Surrogate-model predictions

Compound; Theory; Remark; Work of separation [J/m²]
zinc(0001) on a barium chloride (001) substrate; ML-estimated r²SCAN+rVV10; this method failed a lab check: work of separation; 0.39
P63/mmc Ti(0001) on R-3m Sr2NBr(10-14); ML-estimated r²SCAN+rVV10; this method failed a lab check: work of separation; 1.49